Machine-learning estimates, not calculations

Pm-3n Nb3Te(100) on Pm-3m VIr3(100) | estimated r2SCAN+rVV10 | work of separation 5.1 J/m^2
Fm-3m HgF2(110) on I-42d CuGaSe2(110) | estimated r2SCAN+rVV10 | work of separation 1.5 J/m^2
P63/mmc PtSb(10-10) on R-3m Ca2PI(0001) | estimated r2SCAN+rVV10 (remark: this method failed a lab check: work of separation) | work of separation 0.2 J/m^2
R-3m NaErS2(10-14) deposited on F-43m titanium cobalt antimonide (110) | estimated r2SCAN+rVV10 | work of separation 1 J/m^2
Fm-3m Co2FeAl(100) on P6/mmm NbB2(10-11) | estimated r2SCAN+rVV10 | work of separation 4.3 J/m^2
I4/mcm dihafnium silicide (101) deposited on P-3m1 zirconium disulfide (0001) | estimated r2SCAN+rVV10 (remark: this method failed a lab check: work of separation) | work of separation 1.5 J/m^2
I4/mmm protactinium(101) deposited on I-42m Ag2BaGeS4(110) | estimated r2SCAN+rVV10 (remark: this method failed a lab check: work of separation) | work of separation 2.8 J/m^2
Pm-3m LaMg(100) deposited on Fm-3m vanadium nitride (100) | estimated r2SCAN+rVV10 | work of separation 1.9 J/m^2
I4/mcm copper dialuminide (211) deposited on Fm-3m scandium antimonide (100) | estimated r2SCAN+rVV10 | work of separation 1.3 J/m^2
Pa-3 platinum diarsenide (100) deposited on P63/mmc YCuO2(11-22) | estimated r2SCAN+rVV10 | work of separation 1.2 J/m^2
Fm-3m zirconia(111) deposited on P21/m vanadium pentoxide (001) | estimated r2SCAN+rVV10 | work of separation 0.5 J/m^2
Cmc21 barium magnesium fluoride (010) deposited on P43212 copper(I) sulfide (101) | estimated r2SCAN+rVV10 | work of separation 0.4 J/m^2
P-3m1 BaMg2P2(0001) deposited on P-3m1 hafnium disulfide (0001) | estimated r2SCAN+rVV10 | work of separation 0.6 J/m^2
Fm-3m lanthanum bismuthide (100) deposited on I4/mcm tribarium silicate (001) | estimated r2SCAN+rVV10 (remark: this method failed a lab check: work of separation) | work of separation 0.7 J/m^2
P213 rhodium silicide (110) deposited on Fm-3m zirconium nitride (100) | estimated r2SCAN+rVV10 | work of separation 2.2 J/m^2
I4/mmm SrGa4(103) deposited on P63/mmc Nb2AlC(0001) | estimated r2SCAN+rVV10 | work of separation 3.3 J/m^2
P-3m1 Ta2C(0001) on P-3m1 Ag2F(01-11) | estimated r2SCAN+rVV10 | work of separation 3.2 J/m^2
C2/m TaSb2(001) on Fm-3m LaH2(111) | estimated r2SCAN+rVV10 | work of separation 2.1 J/m^2
I4/mcm Zr2Ni(110) on Fm-3m CaTe(100) | estimated r2SCAN+rVV10 (remark: this method failed a lab check: work of separation) | work of separation 1.4 J/m^2
I-4 trinickel phosphide (101) deposited on I41/amd tin(100) | estimated r2SCAN+rVV10 | work of separation 2.3 J/m^2
P63/mmc dihafnium sulfide (10-12) deposited on Fm-3m mercury polonide (110) | estimated r2SCAN+rVV10 | work of separation 2.7 J/m^2
Pm-3m SrHg(100) on Fm-3m CoSi2(111) | estimated r2SCAN+rVV10 | work of separation 2.2 J/m^2
C2/m Pt3Si(11-1) deposited on Fm-3m platinum(100) | estimated r2SCAN+rVV10 | work of separation 3.9 J/m^2
Pnma zirconium monogermanide (010) deposited on Ama2 Sr2SnS4(100) | estimated r2SCAN+rVV10 (remark: this method failed a lab check: work of separation) | work of separation 1.1 J/m^2